Machine-learning estimates, not calculations

{"formula": "ZnSe", "sg": "F-43m", "case": "0 state of diffusing Co interstitials, zinc-blende", "xc": "estimated HSE06", "energy barrier for diffusion (excluding formation) [eV]": 0.4}
{"formula": "α-Al2O3", "case": "Br_int, q = +3", "xc": "estimated HSE06", "migration barrier [eV]": 2.68}
{"formula": "ZnTe", "sg": "F-43m", "case": "0 state of diffusing Si interstitials, zinc-blende", "xc": "ML-HSE06", "activation energy for migration [eV]": 0.55}
{"formula": "monoclinic HfO2", "case": "interstitial P with charge +3", "xc": "ML-r2SCAN", "migration energy [eV]": 2.5}
{"formula": "3C-SiC", "case": "Ba_int^+2", "xc": "ML-HSE06", "migration barrier [eV]": 2.5}
{"formula": "fluorite CaF2", "case": "S(i) with charge -2", "xc": "estimated HSE06", "hopping barrier for long-range diffusion [eV]": 1.06}
{"formula": "zinc-blende InP", "case": "Se in interstitial configuration in charge state -2", "xc": "ML-estimated r2SCAN", "long-range migration barrier [eV]": 1.22}
{"formula": "GaP", "case": "Ge_int with charge +4, zinc-blende", "xc": "ML-estimated r2SCAN", "migration barrier [eV]": 1.95}
{"formula": "ZrO2", "sg": "P42/nmc", "case": "interstitial B atom with charge +1, tetragonal", "xc": "ML-r2SCAN", "migration barrier [eV]": 1.26}
{"formula": "silicon", "case": "Si-site Cu with an adjacent Si vacancy in charge state +1", "xc": "ML-predicted r2SCAN", "activation energy for migration [eV]": 1.08}
{"formula": "C", "case": "Cu_C–V_C pair in charge state -1, diamond-cubic", "xc": "ML-r2SCAN", "migration enthalpy [eV]": 7.87}
{"formula": "bixbyite Sc2O3", "case": "interstitially diffusing Pt in the +2 charge state", "xc": "ML-estimated r2SCAN", "migration barrier [eV]": 1.77}
{"formula": "ZrSiO4", "sg": "I41/amd", "case": "Pd migration by the interstitial mechanism, zircon-type, charge 0", "xc": "surrogate r2SCAN", "migration enthalpy [eV]": 0.12}
{"formula": "wurtzite BeO", "case": "vacancy-mediated S_O (V_O partner) [0]", "xc": "ML-predicted r2SCAN", "kinetic barrier to long-range diffusion [eV]": 5}
{"formula": "MgO", "sg": "Fm-3m", "case": "+2 state of the C interstitial, rock-salt", "xc": "ML-r2SCAN", "activation energy for migration [eV]": 2.28}
{"formula": "TiO2", "sg": "I41/amd", "case": "F migration by the vacancy mechanism, anatase, on O's site, paired with a vacancy of O, charge +3", "xc": "ML-r2SCAN", "energy barrier for diffusion (excluding formation) [eV]": 1.25}